Task: estimate the ML-r²SCAN+rVV10 result for NaGaSnS4 (space group Pmm2) (at 300 K).
Answer: isotopically pure lattice thermal conductivity 3.3 W/(m K)

Q: What does ML-HSE06 with spin–orbit coupling give for the Ga0.875In0.125N/AlN heterojunction on GaN(0001) (remark: this method failed a lab check)?
A: The electron barrier from the first layer into the second is 1.70 eV.

Task: estimate the ML-HSE06 with spin–orbit coupling result for AlAs0.4375Sb0.5625/InP on GaAs(110) (remark: this method failed a lab check).
Answer: hole barrier from the first layer into the second 0.57 eV

Task: estimate the ML-r2SCAN meta-GGA result for the interface between LaB6 and GaN(0001).
Answer: interface energy 1.93 J/m²

Q: What does ML-r²SCAN+U give for Mg2NiTeO6 (space group I4/m)?
A: The hole mass is 3.5 m_e.

Q: What does ML-r²SCAN+U give for MgFeYO4 (space group Imma, orthorhombic) (T = 300 K)?
A: The isotopically pure lattice thermal conductivity is 13.0 W/(m K).

Q: What does ML-r²SCAN+rVV10 give for Ba5Ga6O14 (041) (space group Cmc2_1, orthorhombic) (from the bulk band edges)?
A: The ionization energy is 5.23 eV.

Task: estimate the ML-r²SCAN+rVV10 with HSE06 band edges result for a cubic Nb3Sn(100) contact on orthorhombic KNbO3(100) (remark: this method failed a lab check).
Answer: electron barrier -0.05 eV